Machine-learning estimates for known or invented materials (not calculations).

* Co6OF11 in P1, #1: ML-r2SCAN+U+rVV10 and HSE06 static εr 6.8
* barium gold tin selenide BaAu2SnSe4 in I222, #23: ML-DFT (r2SCAN) static εr 13.6
* potassium dysprosium oxide KDyO2 in P2_1/c, #14: ML-DFT (r2SCAN) static εr 11.7
* WBO3 in R-3c: ML-PBEsol+U static εr 8.3